tetragonal Mg2CdZn2Te5 in I-4m2, Li substituting for Mg by ML-r2SCAN+rVV10 with HSE06 band edges (remark: further charges may be stable) => ε(-/0) − Ev 0.18 eV
Ir4ZrAl in P-1, neutral Ir vacancy, Ir-rich by ML-r2SCAN => defect formation enthalpy ΔHf 1.46 eV